Within ML-r2SCAN meta-GGA, Zn6Cu2SiGe3 (P4/nmm) is found to have a largest principal value of ω_p of 7.24 eV.
Within ML-r2SCAN meta-GGA, RhZnSc (I4mm) is found to have a largest principal value of ω_p of 3.26 eV.